Estimates, from a fitted model

# ML-estimated band gap [eV]; ML-estimated heat conductivity [W/(m K)]; ML-estimated highest zone-centre phonon frequency [cm⁻¹]
InAs0.23Sb0.77 0.13 6.0 210
ClHo21O34Tl6 3.88 1.72 630
AsBr6Rb 1.94 0.64 260
CsCeZnP2O8 3.56 1.75 1200
Sr0.999La0.001SnO3 4.23 4.41 750
BaLi2Se4Si 3.21 1.44 470
monoclinic Ba2As0.67Bi1.33Se5 (P2_1) 1.02 0.417 230
InSe0.4Te0.6 0.69 1.21 180
Y0.28Al0.72N 4.19 6.4 810
CsSn0.8Ge0.2Br3 1.88 0.430 150
orthorhombic As2Ca2Zn (Cmc2_1) 1.50 2.05 250
CuHgSe0.25S0.75Cl 1.81 0.53 360
orthorhombic Ag2MgSe4Si (Pmn2_1) 2.44 0.411 430
CsSn0.06Ge0.94Br3 2.36 0.446 200
Cr1.7Ga0.3S3 1.02 2.81 410
Ho2O10Sr3Ti2 3.58 3.02 770
Y4TiSe4O3.96S0.04 0.29 1.80 580
Rb4Se4Si 2.83 0.60 440
MnPb0.02N0.98O3 3.70 2.31 1300
CsSn0.1Ge0.9Br3 2.36 0.430 200
BaLa2ZnO4.9S0.1 4.56 1.74 630
Ni0.31Fe0.69O 2.46 6.5 460
hexagonal Zn0.85Cd0.15Se (P6_3mc) 2.46 3.55 240
CaZn2O3 (P63mc) 3.86 7.2 600
Ba2Ge2MgS7 3.20 1.08 480
AgBr6InRb2 2.41 0.54 200
RbTeF0.18Cl2.82 2.36 0.414 350
Fe2.3Si0.7O4 2.47 3.34 930
BrFe2LaO4 1.88 4.18 670
Li0.95Ni0.1Ge1.9Ga0.05N3 3.47 14.3 870
TaCu2.4Tb0.6Te4 0.94 1.50 220
F4FeK2 4.34 1.84 450